Estimates from a network trained on simulations for known or invented materials:

ML-r²SCAN gives the (010) surface of AcPd3Sn2 in C2/m a WF of 3.89 eV. an ML model of the study of adsorption in HSE06+D4 (starting from r2SCAN's structures) predicts that the (110) face of ZrPd7 in I4/mmm has an energy change on hydrogen adsorption using the HSE06 hybrid functional with Grimme's D4 dispersion of -0.82 eV. ML-r²SCAN gives Sc4BN5 in Ama2 a formation energy from the elements of -1.88 eV atom⁻¹. ML-r2SCAN+rVV10 gives Ba6SnGe2S3O8 in P212121 a bulk modulus K of 59 GPa. ML-r2SCAN with HSE06 band edges gives the AlGaN2(0001)–ZrVSi interface (remark: this method failed a lab check) an Ec − EF at the interface of 0.90 eV. ML-r²SCAN gives RhNb2O6 in P42/mnm an estimated Eg of 0.00 eV. ML-r2SCAN+U predicts that La3CoO6 in Cmc21 has an estimated Eg of 1.83 eV. ML-r2SCAN, from the Fermi surface gives SrMg4Sn2 in P42/mnm an average plasma frequency of 3.02 eV.